All results below come from a machine-learned surrogate that estimates what the named method would give; none is a calculation or measurement. Some random noise has been added.

Going by estimated hybrid DFT (HSE06), the binding energy (positive if they attract) (between neutral defects) for Ge-site F paired with S in an interstitial position (F<sub>Ge</sub>–S<sub>i</sub>) in zinc-blende SiGe (F-43m, No. 216, ordered mixed crystal) should be about 4.0 eV.
Estimated hybrid DFT (HSE06) puts the total neutral-cluster binding energy for a vacancy decorated with two Al on adjacent substitutional sites in Ge at about 1.35 eV.
With exchange and correlation described by estimated hybrid DFT (HSE06), the neutral-interstitial binding energy for the vacancy-dopant cluster Mg4V in Si after capturing the Pd_i defect is 2.7 eV.
Going by estimated hybrid DFT (HSE06), the binding energy Eb (positive if bound) for neutral defects for the (Pd(Si)–Ca(Ge)) defect complex in zinc blende Si0.5Ge0.5 (ordered alloy phase) should be 1.9 eV.
